Machine-learning estimates, not calculations

At the surrogate HSE06 level, a vacant P site immediately neighbouring the Mo_In substitutional defect in zinc-blende InP shows a binding energy of the complex formed via Mo_In(+1) + v_P(-1) → Mo_In–v_P(0) of 1.21 eV.
According to ML-predicted HSE06, substitutional Mn on the In site paired with Al on the In sublattice at nearest-neighbour distance in bixbyite In2O3 in Ia-3 has a pair binding energy (Al_In(0) + Mn_In(0) → Al_In–Mn_In(0)) of 0.01 eV.